ML-HSE06+SOC gives Ge/Zn0.9375Cd0.0625Se on Si0.65625Ge0.34375(001) (remark: this method failed a lab check) a conduction band step from Ge to Zn0.9375Cd0.0625Se of -0.07 eV. ML-r2SCAN predicts that Sc2MnVBi4O12 in P2_1/c, no. 14 (temperature: 300) has a Tr(κ_L)/3 of the isotopically pure material at 300 K (BTE, r2SCAN functional) of 1.82 W/m·K. ML-DD-r2SCANH with spin-orbit coupling gives Ce2SbON in I-4m2, no. 119 a predicted VBM–CBM gap of 0.48 eV. an ML model of the study of a defect (r2SCAN+rVV10, against HSE06's band edges) predicts that H(i) in ordered Sb2Se2.625S0.375 in P-1, no. 2 (remark: further charges may be stable) has a defect formation energy E_f (E_F at midgap, most favorable chemical potentials) of 0.98 eV. ML-r2SCAN+rVV10 gives Ca4H3CsN2O2Se in P2/c a G-modulus of 21.6 GPa. ML-HSE06 predicts that the TeMoS2O10 (010) surface in Cc, no. 9 (from the bulk band edges) has an IP of 9.24 eV. ML-PBEsol predicts that Li2Nb2Si3Tc2N3 in P6_3mc, no. 186 has a K_0 of 204 GPa. ML-HSE06 gives Ba5Sr14Ca7Bi2Sb15 in P3m1 a predicted VBM–CBM gap of 0.04 eV.